# Surrogate-model predictions for possibly hypothetical materials (not calculations)

We ran ML-r2SCAN+rVV10 on C₉H₁₃NO₆S (P2₁) and found that its m*_DOS,h is 11 mₑ.

We ran ML-r2SCAN+rVV10 shifted to the HSE06 gap on Si₁₁H₁₂N₂O₉ (P1̄) and found that its refractive index n (λ → ∞) is 1.7.

When Na3AgMo4Br4O12 (P21/m) is calculated with ML-r2SCAN meta-GGA, the maximum phonon frequency is 943 cm⁻¹.

We ran ML-r2SCAN+rVV10 on SrCaNi₁₂As₇ (P4/mmm) and found that its second-order elastic constant C12 is 79 GPa.

We ran ML-r2SCAN meta-GGA on YMg₅Pd₆ (P2/m) and found that its N(EF) with SOC is 0.38 per eV per atom.

We ran ML-r2SCAN meta-GGA on a neutral missing N atom (v_N) in Y₂GaN₃ (C2/c) and found that its total magnetic moment difference (cell with one vacancy minus perfect cell) is 0.98 Bohr magnetons.

We ran ML-r2SCAN + SOC on Ba₂Al₃O₆F (P1̄) and found that its SOC-corrected r2SCAN band gap is 5.0 eV.

When Sc₂Cu₃Ag (P4mm) is calculated with ML-r2SCAN meta-GGA, the ε2 at 1.25 eV excluding the intraband (Drude) term is 15.

We ran ML-r2SCAN meta-GGA on YAg₄Si (P4/m) and found that its −ε1/ε2 at 633 nm is 0.4.

When Rb₂LiTl₂Si₂H (P2₁/m) is calculated with ML-r2SCAN+rVV10 shifted to the HSE06 gap, the direct optical absorption coefficient α at λ = 589 nm is 38 per μm.

We ran ML-r2SCAN meta-GGA on SrScRh (P4/nmm) and found that its ε2 at 1 eV excluding the intraband (Drude) term is 32.

We ran ML-r2SCAN meta-GGA on Sc₃HgB₅ (Cmmm) and found that its reflectance at a wavelength of 650 nm is 43 %.

We ran ML-r2SCAN meta-GGA on sodium tetrafluoroborate (NaBF₄) (Cmcm) and found that its sum of infrared (IR) band intensities is 1916 km/mol.

We ran ML-r2SCAN shifted to the HSE06 gap on ScAl₁₁O₁₇ (P6₃/mmc) and found that its zero-frequency electronic birefringence Δn(0) is 0.03.

We ran ML-r2SCAN + SOC on In3SnCl5 (P212121) and found that its SOC-corrected r2SCAN band gap is 2.5 eV.

We ran ML-r2SCAN meta-GGA on Hf5C4Cl2 (P-3m1) and found that its abs. cross section per particle volume (small sphere in water, 400–700 nm) is 16 μm²/μm³.